Estimates for ideal, clean interfaces

CaAgAs (101̄0)/c-BN (110) interface by estimated r2SCAN+rVV10 -> work of separation 0.96 J m-2
YPt₃ (100)/tantalum (111) interface by estimated r2SCAN+rVV10 -> work of separation 5.79 J m-2
MgTe₂O₅ (001)/tetragonal zirconia (001) interface by estimated r2SCAN+rVV10 -> work of separation 0.43 J m-2
PtTe (0001)/cesium dichloroiodide (123̄2) interface by estimated r2SCAN+rVV10 (remark: this method failed a lab check: work of separation) -> work of separation 0.21 J m-2
titanium monoselenide (101̄0)/strontium oxide (100) interface by estimated r2SCAN+rVV10 (remark: this method failed a lab check: work of separation) -> work of separation 0.29 J m-2
ditantalum silicide (101)/barium tritelluride (101) interface by estimated r2SCAN+rVV10 (remark: this method failed a lab check: work of separation) -> work of separation 1.98 J m-2
beryllium (0001) on a N-terminated tantalum nitride (112̄1) (ε-TaN structure) substrate by estimated r2SCAN+rVV10 (remark: this method has passed no lab check, and failed one on pairs that react) -> work of separation 2.71 J m-2
chrome carbide (101)/silver (110) interface by estimated r2SCAN+rVV10 -> work of separation 2.32 J m-2
nickel subsulfide (101̄1)/gold (100) interface by estimated r2SCAN+rVV10 -> work of separation 1.67 J m-2
HfW₂ (100)/AuZn (111) interface by estimated r2SCAN+rVV10 -> work of separation 4.05 J m-2
Im-3m Li(110) on Pm-3n Nb3Pt(111) by estimated r2SCAN+rVV10 -> work of separation 2.43 J m-2
zinc metagermanate (0001)/RbLaS₂ (0001) interface by estimated r2SCAN+rVV10 -> work of separation 0.37 J m-2
iridium triantimonide (110)/CaZn₂P₂ (101̄1) interface by estimated r2SCAN+rVV10 -> work of separation 1.1 J m-2
rhenium (0001)/diniobium carbide (100) interface by estimated r2SCAN+rVV10 -> work of separation 3.96 J m-2
platinum digermanide (010)/BaAg₅ (0001) interface by estimated r2SCAN+rVV10 -> work of separation 1.72 J m-2
Im-3m Na(100) on I4/mmm TiGa3(001) by estimated r2SCAN+rVV10 -> work of separation 1.02 J m-2
I4/mmm NbPd3(112) on P-3m1 La2O2Se(0001) by estimated r2SCAN+rVV10 (remark: this method failed a lab check: work of separation) -> work of separation 1.71 J m-2
Fm-3m Ir2P(111) on P63/m Nb3Se4(10-10) by estimated r2SCAN+rVV10 -> work of separation 1.98 J m-2
ZrMo₂ (111)/ZrNi₃ (0001) interface by estimated r2SCAN+rVV10 -> work of separation 4.81 J m-2
VTc (110)/Ta₅B₆ (010) interface by estimated r2SCAN+rVV10 -> work of separation 6.29 J m-2
tantalum diantimonide (001)/vanadium nitride (100) interface by estimated r2SCAN+rVV10 -> work of separation 2.24 J m-2
TaNi₃ (010)/zinc orthostannate (001) [spinel (100)] interface by estimated r2SCAN+rVV10 (remark: this method failed a lab check: work of separation) -> work of separation 3.2 J m-2
hexagonal cobalt (0001)/Ir₃Si (001) interface by estimated r2SCAN+rVV10 -> work of separation 4.73 J m-2
lanthanum bismuthide (100)/SiC₂N₄ (100) interface by estimated r2SCAN+rVV10 (remark: this method failed a lab check: work of separation) -> work of separation 0.86 J m-2
yttrium (0001) on a Si-terminated cobalt monosilicide (111) (FeSi type) substrate by estimated r2SCAN+rVV10 (remark: this method has passed no lab check, and failed one on pairs that react) -> work of separation 3.81 J m-2
HoHg (110)/rhodium (110) interface by estimated r2SCAN+rVV10 -> work of separation 4.16 J m-2
Hf(0001) on Ti-ended PbTiO3(100) (tetragonal perovskite structure) by estimated r2SCAN+rVV10 (remark: this method failed a lab check: a work of adhesion's change between two substrates) -> work of separation 3.11 J m-2
molybdenum (100)/niobium diarsenide (101̄) interface by estimated r2SCAN+rVV10 -> work of separation 3.43 J m-2
Fm-3m MgSe(100) on Fm-3m KCl(100) by estimated r2SCAN+rVV10 -> work of separation 0.25 J m-2
pentavanadium trisilicide (110)/tantalum arsenide (001) interface by estimated r2SCAN+rVV10 -> work of separation 4.86 J m-2
Pd₂₀Te₇ (011̄2)/YGe₃ (010) interface by estimated r2SCAN+rVV10 -> work of separation 3.07 J m-2
LuRh₂ (100)/triclinic HZO (001) [baddeleyite (001)] interface by estimated r2SCAN+rVV10 (remark: this method failed a lab check: work of separation) -> work of separation 2.32 J m-2